Ag2 Al1 Zr2 (Cmmm) was studied in ML-r2SCAN, where its elastic constant C33 equals 146 GPa.
Within ML-r2SCAN+rVV10, Ba10 Bi4 Sc2 Sn4 Zn1 (Pnma) is found to have an elastic constant C33 of 47 GPa.